{"formula": "Y₂Zn₃Po₂S₈O₂", "sg": "Fd3̄m, no. 227", "xc": "ML-r2SCAN meta-GGA", "vibrational free energy (600 K) [meV/atom]": -134}
{"formula": "CuCr₂Se₆", "sg": "C2/m, no. 12", "xc": "ML-r²SCAN+rVV10", "vibrational free energy (600 K) [meV/atom]": -165}
{"formula": "Pu₂UAl₂Cu₄S₁₂", "sg": "R3̄m, no. 166", "xc": "ML-r2SCAN meta-GGA", "vibrational free energy (600 K) [meV/atom]": -135}
{"formula": "K₂P₂S₆", "sg": "Immm, no. 71", "xc": "ML-r²SCAN+rVV10", "vibrational free energy (600 K) [meV/atom]": -135}
{"formula": "ScInAs₂O₈", "sg": "P1, no. 1", "xc": "ML-r²SCAN+rVV10", "vibrational free energy (600 K) [meV/atom]": -31}
{"formula": "FeSiSe₃", "sg": "R3̄, no. 148", "xc": "ML-r²SCAN+rVV10", "vibrational free energy (600 K) [meV/atom]": -149}
{"formula": "Pd2CrAl", "sg": "Fm-3m", "xc": "ML-r2SCAN meta-GGA", "vibrational free energy (600 K) [meV/atom]": -155}
{"formula": "Na8GeAs4", "sg": "Fd-3m", "xc": "ML-r²SCAN+rVV10", "vibrational free energy (600 K) [meV/atom]": -179}
{"formula": "BaNi₂B₂", "sg": "I4/mmm, no. 139", "xc": "ML-r2SCAN meta-GGA", "vibrational free energy (600 K) [meV/atom]": -85}
{"formula": "In(BS₄)S", "sg": "C2/c, no. 15", "xc": "ML-r²SCAN+U", "vibrational free energy (600 K) [meV/atom]": -101}
{"formula": "BaZn₂Sn₂", "sg": "P4/nmm, no. 129", "xc": "ML-r2SCAN meta-GGA", "vibrational free energy (600 K) [meV/atom]": -228}
{"formula": "MgMnCr2GeS6", "sg": "Pmc21", "xc": "ML-r2SCAN meta-GGA", "vibrational free energy (600 K) [meV/atom]": -110}
{"formula": "Hg₂Ga₂Se₅", "sg": "P3̄m1, no. 164", "xc": "ML-r²SCAN+rVV10", "vibrational free energy (600 K) [meV/atom]": -222}
{"formula": "F₂GeS", "sg": "I4̄2d, no. 122", "xc": "ML-r2SCAN meta-GGA", "vibrational free energy (600 K) [meV/atom]": -112}
{"formula": "ordered Mg₀.₇₅Hg₀.₂₅S", "sg": "P4̄3m, no. 215", "xc": "ML-r2SCAN meta-GGA", "vibrational free energy (600 K) [meV/atom]": -126}
{"formula": "cesium tungstate", "sg": "C2, no. 5", "xc": "ML-r2SCAN meta-GGA", "vibrational free energy (600 K) [meV/atom]": -151}
{"formula": "ordered Al₂Zn₀.₅Cd₁.₅F", "sg": "I4/mmm, no. 139", "xc": "ML-r2SCAN meta-GGA", "vibrational free energy (600 K) [meV/atom]": -154}
{"formula": "AgCu₄(AsO₄)₃", "sg": "C2/c, no. 15", "xc": "ML-r2SCAN meta-GGA", "vibrational free energy (600 K) [meV/atom]": -57}
{"formula": "Sc₆V₄SnO₁₉", "sg": "Fddd, no. 70", "xc": "ML-r²SCAN+U", "vibrational free energy (600 K) [meV/atom]": -33}
{"formula": "ordered Hg₀.₂Cd₀.₈S", "sg": "P1, no. 1", "xc": "ML-r²SCAN+rVV10", "vibrational free energy (600 K) [meV/atom]": -184}
{"formula": "Rb₃AsS₃", "sg": "P2₁3, no. 198", "xc": "ML-r²SCAN+rVV10", "vibrational free energy (600 K) [meV/atom]": -214}
{"formula": "SrLaZrN₃", "sg": "P2₁/m, no. 11", "xc": "ML-r2SCAN meta-GGA", "vibrational free energy (600 K) [meV/atom]": -90}
{"formula": "Na₂Fe₂OS₂", "sg": "P1̄, no. 2", "xc": "ML-r2SCAN meta-GGA", "vibrational free energy (600 K) [meV/atom]": -122}
{"formula": "C₆H₆SrBrO₄", "sg": "Cmcm, no. 63", "xc": "ML-r²SCAN+rVV10", "vibrational free energy (600 K) [meV/atom]": 100}